Predictions of a model fitted to DFT for materials that may not exist:

Q: What does ML-r2SCAN+rVV10 give for Ge<sub>3</sub>PtSe<sub>7</sub>O (P-62m) (absolute temperature 300 K)?
A: The isotopically pure κ<sub>ph</sub> is 5.6 W m-1 K-1.

Q: What does ML-r2SCAN+rVV10 give for KTcO4 (Pnma)?
A: The G-modulus is 10.9 GPa.

Q: What does ML-r2SCAN+rVV10 with HSE06 band edges give for an Y<sub>3</sub>Ge<sub>5</sub>(001) (Fdd2)/HZO(101) (P-1) [baddeleyite (-101)] Schottky contact (remark: this method failed a lab check)?
A: The electron injection barrier is 1.39 eV.

Q: What does ML-r2SCAN+rVV10 give for the titanium disulfide–ML MoSSe (S side down) interface?
A: The unrelaxed separation energy per unit area is 0.29 J m-2.

Task: estimate the ML-r2SCAN+rVV10 result for C<sub>19</sub>H<sub>11</sub>Cl<sub>2</sub>GeN<sub>3</sub> (P-1).
Answer: m<sub>e</sub>* 4.7 m_0

Q: What does ML-r2SCAN give for La2AgMn4Mg3 (C2/c)?
A: The Drude plasma energy ħΩ_p is 1.84 eV.

Q: What does ML-r2SCAN+U give for diiron nickel tetraoxide(100) surface (P4<sub>2</sub>/mbc) (from the bulk band edges)?
A: The ionization energy is 6.47 eV.

Task: estimate the ML-r2SCAN with HSE06 band edges result for interstitial Mg in orthorhombic calcium metastannate (at the chemical potential limit most favorable to the defect) (remark: further charges may be stable).
Answer: formation energy for E<sub>F</sub> in the middle of the band gap 1.32 eV

Q: What does ML-r2SCAN give for crystalline ScW on amorphous ZrO2 (remark: a learned potential made the glass)?
A: The unrelaxed interfacial separation energy per unit area is 4.65 J m-2.

Q: What does ML-r2SCAN give for CaLaCo<sub>4</sub>As<sub>4</sub>(001) surface (P4/mmm)?
A: The nitrogen adsorption energy calculated with the r²SCAN functional is -0.10 eV.

Task: estimate the ML-r2SCAN result for Pt<sub>2</sub>Sb(100) surface (Cmc2<sub>1</sub>).
Answer: surface energy σ 0.84 J m-2

Q: What does ML-HSE06 give for WMoO<sub>6</sub> (R3m)?
A: The electronic contribution to the dielectric constant is 4.88.

Q: What does ML-HSE06 give for K<sub>2</sub>AgF<sub>8</sub> (C2/m)?
A: The estimated E<sub>gap</sub> is 2.36 eV.

Q: What does ML-r2SCAN+rVV10 give for a-Si<sub>0.78</sub>B<sub>0.22</sub>O<sub>0.314</sub>N<sub>1.051</sub> (remark: a learned potential made the glass)?
A: The Young's modulus E is 204 GPa.

Q: What does ML-r2SCAN+rVV10 with HSE06 band edges give for a pentatitanium trisilicide (10-10) (P6<sub>3</sub>/mcm)/hafnium oxide (10-1) (P2<sub>1</sub>/c) Schottky contact (remark: this method failed a lab check)?
A: The electron injection barrier is 1.09 eV.

Task: estimate the ML-r2SCAN+rVV10 result for Sr2PdBi2 (C2/m).
Answer: estimated E<sub>gap</sub> 0.00 eV

Q: What does ML-HSE06 give for CaLaGdSiP<sub>4</sub> (I-4)?
A: The estimated E<sub>gap</sub> is 0.95 eV.

Q: What does ML-r2SCAN+rVV10 give for SnReO<sub>4</sub>Cl (Pmn2<sub>1</sub>)?
A: The hole effective mass is 2.81 m_0.

Q: What does ML-r2SCAN give for SrCd<sub>3</sub> (Fm-3m)?
A: The Drude plasma energy ħΩ_p is 5.77 eV.

Task: estimate the ML-DD-RSH-CAM result for a N atom occupying a Bi lattice site in BaBi<sub>2</sub>B<sub>4</sub>O<sub>10</sub> (P2<sub>1</sub>/c) (remark: further charges may be stable).
Answer: acceptor ionization energy (-1/0) 3.12 eV

Task: estimate the ML-r2SCAN+rVV10 result for Pm-3m HfIr3(100) on Fm-3m CeO2(111) (remark: this method failed a lab check).
Answer: separation work 2.60 J m-2

Q: What does ML-HSE06 give for Ca6Mg2Sc2Te6Se5 (P21/m)?
A: The estimated E<sub>gap</sub> is 1.49 eV.

Q: What does ML-r2SCAN+rVV10 give for the nickel disilicide (110)–ML WSSe (S side down) interface?
A: The unrelaxed separation energy per unit area is 0.36 J m-2.

Q: What does ML-r2SCAN+rVV10 give for Fr<sub>2</sub>Br<sub>2</sub>ClF<sub>3</sub> (R-3m)?
A: The m<sub>e</sub>* is 1.31 m_0.

Q: What does ML-r2SCAN+rVV10 give for the potassium(110) (Im-3m)/copper zinc silicon sulfide (010) (Pmn2<sub>1</sub>) interface (remark: this method failed a lab check)?
A: The separation work is 0.54 J m-2.

Task: estimate the ML-HSE06 result for K<sub>4</sub>PaNp<sub>3</sub>S<sub>8</sub> (R-3m).
Answer: estimated E<sub>gap</sub> 0.00 eV

Q: What does ML-r2SCAN give for LiZn2BS4 (I-4)?
A: The m<sub>e</sub>* is 0.42 m_0.

Q: What does ML-r2SCAN+rVV10 give for Ag2PuI4Cl2 (C2/m)?
A: The m<sub>e</sub>* is 12.4 m_0.

Q: What does ML-r2SCAN+rVV10 with HSE06 band edges give for monolayer SnO on Y(10-10) (remark: this method failed a lab check)?
A: The electron injection barrier is 1.75 eV.

Task: estimate the ML-r2SCAN+U result for Sr<sub>2</sub>AlGeRu<sub>2</sub>O<sub>10</sub> (Pc).
Answer: bulk elastic modulus 121 GPa

Task: estimate the ML-r2SCAN+U and HSE06 result for Bi<sub>2</sub>ScInO<sub>6</sub> (R3).
Answer: static ε<sub>r</sub> 33.4

Task: estimate the ML-PBEsol result for LaYIrZn(331) surface (F-43m).
Answer: work function Φ 2.96 eV